Estimated by a model fitted to DFT

Sr(0001) (P6₃/mmc)/AgScSe₂(101̄4) (P3̄m1) / ML-r2SCAN+rVV10 (remark: this method failed a lab check: work of separation) / interface separation energy: 1.71 J/m2
Ti₆Ge₅(010) (Ibam)/YB₄(001) (P4/mbm) / ML-r2SCAN+rVV10 / interface separation energy: 3.28 J/m2
PtTe₂(0001) (P3̄m1)/BaSnF₆(112̄0) (R3̄) / ML-r2SCAN+rVV10 (remark: this method failed a lab check: work of separation) / interface separation energy: 0.24 J/m2
Fm-3m Rb2O(111) on R3m InSe(0001) / ML-r2SCAN+rVV10 / interface separation energy: 0.31 J/m2
TbHg(100) (Pm3̄m)/Lu(101̄0) (P6₃/mmc) / ML-r2SCAN+rVV10 / interface separation energy: 2.44 J/m2
BaGeF₆(112̄0) (R3̄m)/Cu₂ZnSiS₄(010) (Pmn2₁) / ML-r2SCAN+rVV10 / interface separation energy: 0.29 J/m2
YGe₃(010) (Cmcm)/SrNbO₃(010) (Pnma) / ML-r2SCAN+rVV10 / interface separation energy: 2.98 J/m2
K₂PdCl₄(100) (P4/mmm)/NdOCl(001) (P4/nmm) / ML-r2SCAN+rVV10 / interface separation energy: 0.15 J/m2
Pm-3m ScPt3(100) on F-43m ScNiSb(100) / ML-r2SCAN+rVV10 (remark: this method failed a lab check: work of separation) / interface separation energy: 3.37 J/m2
Mo(110) deposited on WO₃(001) (monoclinic tungsten trioxide type) / ML-r2SCAN+rVV10 (remark: this method failed a lab check: a work of adhesion's change between two substrates) / work of interfacial separation per unit area: 1.96 J/m2
Sr(101̄0) (P6₃/mmc)/La₂O₂Te(101) (I4/mmm) / ML-r2SCAN+rVV10 (remark: this method failed a lab check: work of separation) / interface separation energy: 1 J/m2
RuO₂(110) (P4₂/mnm)/Na(100) (Im3̄m) / ML-r2SCAN+rVV10 / interface separation energy: 2.12 J/m2
P6/mmm LaCu2(0001) on Fm-3m Ag(100) / ML-r2SCAN+rVV10 / interface separation energy: 2.17 J/m2
TiSe₂(0001) (P3̄m1)/MgV₂O₆(101̄) (C2/m) / ML-r2SCAN+rVV10 (remark: this method failed a lab check: work of separation) / interface separation energy: 0.29 J/m2
SrTiN₂(001) (P4/nmm)/CuInS₂(101) (I4̄2d) / ML-r2SCAN+rVV10 / interface separation energy: 0.68 J/m2
Cd(0001) (P6₃/mmc)/PbSb₂O₆(112̄0) (P3̄1m) / ML-r2SCAN+rVV10 (remark: this method failed a lab check: work of separation) / interface separation energy: 1.05 J/m2
ZrOS(110) (P2₁3)/Gd₃BiO₃(100) (C2/m) / ML-r2SCAN+rVV10 / interface separation energy: 1.58 J/m2
Ta₂Ni(110) (I4/mcm)/Cs₂O(0001) (R3̄m) / ML-r2SCAN+rVV10 (remark: this method failed a lab check: work of separation) / interface separation energy: 0.64 J/m2
Ag₂F(011̄1) (P3̄m1)/AgAlTe₂(101) (I4̄2d) / ML-r2SCAN+rVV10 (remark: this method failed a lab check: work of separation) / interface separation energy: 0.93 J/m2
Ru₂B₃(101̄0) (P6₃/mmc)/PdCoO₂(011̄2) (R3̄m) / ML-r2SCAN+rVV10 / interface separation energy: 3.4 J/m2
Cmce CoGe2(111) on Fm-3m Mg2Ge(111) / ML-r2SCAN+rVV10 (remark: this method failed a lab check: work of separation) / interface separation energy: 1.14 J/m2
PtTe(0001) (R3̄m)/CuAl(101̄) (C2/m) / ML-r2SCAN+rVV10 / interface separation energy: 1.03 J/m2
CuAu(101) deposited on Ti₂N(110) (anti-rutile type) / ML-r2SCAN+rVV10 (remark: this method has passed no lab check, and failed one on pairs that react) / work of interfacial separation per unit area: 3.1 J/m2
WC(101̄0) (P6̄m2)/Ni₃S₂(011̄2) (R32) / ML-r2SCAN+rVV10 / interface separation energy: 3.55 J/m2